crystal; functional; φ_Bn [eV]
Fe(110) on CaMoO4(001) (scheelite structure); ML-r2SCAN+rVV10 with HSE06 band edges; 0.69
Ir(001) on Ti-ended CaTiO3(010) (orthorhombic perovskite structure); ML-r2SCAN+rVV10 with HSE06 band edges; 0.92
CoAl(110) on a TiO2-terminated BaTiO3(001) (cubic perovskite structure) substrate; ML-r2SCAN+rVV10 with HSE06 band edges; 0.03
Sb(0001) on LaOCl(001) (matlockite structure); ML-r2SCAN+rVV10 with HSE06 band edges; 2.00
Rh(001) on a TeO2(101) (paratellurite structure) substrate; ML-r2SCAN+rVV10 with HSE06 band edges; 2.00
NiAl(110) on La-ended La2SiO5(010) (X1 oxyorthosilicate structure); ML-r2SCAN+rVV10 with HSE06 band edges; 2.22
Rh(001) on a La2O3(0001) (A-type sesquioxide structure) substrate; ML-r2SCAN+rVV10 with HSE06 band edges; 2.49
Fe(110) on HfGeO4(112) (scheelite structure); ML-r2SCAN+rVV10 with HSE06 band edges; 2.54
Cu(111) on Si2N2O(010) (sinoite structure); ML-r2SCAN+rVV10 with HSE06 band edges; 4.25
Ru(0001) on a Si-terminated La2SiO5(010) (X1 oxyorthosilicate structure) substrate; ML-r2SCAN+rVV10 with HSE06 band edges; 2.34
Pd(001) on an AlN(10−10) (wurtzite structure) substrate; ML-r2SCAN+rVV10 with HSE06 band edges; 3.61
Nb(110) on ZnTiO3(0001) (ilmenite structure); ML-r2SCAN+rVV10 with HSE06 band edges; 0.80